Predictions of a model fitted to DFT for real and hypothetical materials

monoclinic TlAsN2 (Cm, monoclinic) | ML-r²SCAN and r²SCAN+rVV10 | reflectance below the gap 0.200